FeIn2S4 (space group I-42m), (110) surface
functional: ML-r2SCAN+rVV10
ionisation energy: 5.31 eV

Ba3GeO (space group Pnma), (210) surface
functional: ML-r2SCAN+rVV10
ionisation energy: 2.02 eV

TbTaON2 (space group Fmmm), (010) surface
functional: ML-r2SCAN
remark: 4f levels left out
ionisation energy: 4.94 eV

Zn2SiSe4 (123) (space group I-4, no. 82)
functional: ML-r2SCAN
ionisation energy: 5.86 eV

Na4ZnBi2 (space group R-3m), (0001) surface
functional: ML-r2SCAN
ionisation energy: 3.24 eV

ZnMo2O7 (001) (space group P2_1/c, no. 14)
functional: ML-r2SCAN+rVV10
ionisation energy: 8.48 eV

Na2Ti(PO4)2 (0001) (space group P-3, no. 147)
functional: ML-r2SCAN
ionisation energy: 6.51 eV

RbLiP2C2O10 (110) (space group P2_1/c, no. 14)
functional: ML-r2SCAN
ionisation energy: 7.05 eV

CaMgBe4P4 (101) (space group I-4m2, no. 119)
functional: ML-r2SCAN
ionisation energy: 4.41 eV

La2SbNbO2I4 (space group Pmn21), (010) surface
functional: ML-r2SCAN
ionisation energy: 4.99 eV

Sr4Mg2Se3S3 (10-14) (space group R-3m, no. 166)
functional: ML-r2SCAN+rVV10
ionisation energy: 4.77 eV

SI (space group P-3m1), (0001) surface
functional: ML-r2SCAN+D4
ionisation energy: 5.80 eV

LiCuSe (201) (space group Pnma, no. 62)
functional: ML-r2SCAN+rVV10
ionisation energy: 3.96 eV

CsSc5Te8 (20-1) (space group C2/m, no. 12)
functional: ML-r2SCAN
ionisation energy: 3.98 eV

CaSb2O6 (201) (space group Pnma, no. 62)
functional: ML-r2SCAN
ionisation energy: 6.38 eV

Ba3ScAsTeS3 (space group P-3), (10-10) surface
functional: ML-r2SCAN+rVV10
ionisation energy: 3.30 eV